Estimated by a model fitted to DFT

At the surrogate r²SCAN+rVV10 level, Mo₂N (101) covered by Os (0001) (remark: this method has passed no lab check, and failed one on pairs that react) shows a work of separation of 4.53 J m⁻².